# Predictions of a model fitted to DFT

ML-r2SCAN gives Y₅Mg₈Cu₅ [Pmma, orthorhombic] a plasma frequency of 2.97 eV. ML-r2SCAN gives Y₅FeSn₄ [P4/mmm, tetragonal] a plasma frequency of 3.34 eV.